ML-r2SCAN predicts that a-Ge0.36Nb0.34Zr0.26Si0.04O2.17 (remark: a learned potential made the glass) has a total dielectric constant (electronic + ionic) of 13.

ML-r2SCAN+rVV10 gives C12H12HoNaO12 [C2221] a formation energy of -1.0 eV per atom.

ML-r2SCAN gives Pr3ZrGaNiTe4Se7 [P3] a m_h of 1.2 m₀.

ML-r2SCAN gives orthorhombic Mg6PtIn3 (051) [Pnnm] a vacuum work function of 3.8 eV.

ML-r2SCAN predicts that Y2Ga3B3O12 [Pbca] has a formation energy of -2.8 eV per atom.

ML-r2SCAN+rVV10 predicts that orthorhombic NiMnF8 [P21212] has a predicted electronic band gap of 1.0 eV.

ML-r2SCAN predicts that an amorphous SiO2/HfO2 stack with an oxide layer whose cations are 50% strontium and 50% promethium (remark: a learned potential made the glass; this method failed a lab check; the HfO2 is largely crystalline) has a threshold voltage shift of -0.91 V.

ML-r2SCAN gives amorphous Si54Cu46 oxynitride with 30% N (remark: a learned potential made the glass) a total dielectric constant (electronic + ionic) of 8.

ML-r2SCAN with HSE06 band edges predicts that Si replacing N (SiN) in trigonal Hf2(CN2)N2 [P-3m1] (remark: further charges may be stable) has an acceptor ionization energy (0/-1) of 2.2 eV.

ML-r2SCAN+U predicts that tetragonal BaLaCrO4 [I4mm] has a predicted electronic band gap of 2.4 eV.

ML-HSE06 predicts that the H interstitial (H_{i}) in cubic gallium phosphide (GaP) [F-43m] (remark: further charges may be stable) has a (+1/0) charge transition level above the VBM of 1.3 eV.

ML-r2SCAN+rVV10 gives Hg and Mg on each other's sites in HgMgTe2 [I-42d] (charge: 0) a formation energy of a close antisite pair of 0.1 eV.

ML-r2SCAN and r2SCAN+rVV10 predicts that ThNI [R-3m] has a static k value of 13.

an ML model of a dielectric-dependent hybrid + SOC predicts that the β-Al0.75In0.25GaO3–β-Al1.25In0.5Ga0.25O3 heterointerface grown on β-Al0.25Ga1.75O3(001) (remark: this method failed a lab check) has a conduction band discontinuity ΔE_c (positive if higher in the second layer) of 0.0 eV.

ML-r2SCAN predicts that amorphous W46Ni22P15B17 (remark: a learned potential made the glass) has a density (d) of 13.6 g cm⁻³.

ML-r2SCAN+U predicts that monoclinic Ca2MnNb2O8 [C2/c] has a m_h of 14 m₀.

ML-r2SCAN gives triclinic MgAg2RhF12 (01-1) [P-1] (from the bulk band edges) an IP of 8.9 eV.

ML-r2SCAN+rVV10 gives monoclinic Mg3InC (101) [P21] a vacuum work function of 3.7 eV.

ML-r2SCAN gives orthorhombic ThRu2Al10 (001) [Cmcm] a vacuum work function of 4.1 eV.

ML-r2SCAN predicts that a crystalline SrZr/a-HfO2 gate stack (remark: a learned potential made the glass; this method failed a lab check) has a Φ_m,eff of 3.3 eV.

ML-r2SCAN predicts that rhombohedral LaCuAu11 [R-3m] has a formation energy of -0.2 eV per atom.

ML-r2SCAN gives Ca2P2Te6 [P31m] a predicted electronic band gap of 1.1 eV.

ML-r2SCAN+U gives Cu2AlRuO4 [P-3m1] (remark: without LO-TO splitting) a maximum zone-center phonon frequency (no LO-TO splitting) of 781 cm⁻¹.

ML-r2SCAN predicts that RuPt on amorphous ZrO2 (remark: a learned potential made the glass) has a work of adhesion W_ad for rigid separation of 1.8 J/m².